Surrogate-model predictions

According to ML-predicted r2SCAN+rVV10, BaS(100)/K₃Bi(0001) has an interface separation energy of 0.31 J m-2.
At the ML-predicted r2SCAN+rVV10 level, CuAl(001)/ZrSi(010) shows an interface separation energy of 2.82 J m-2.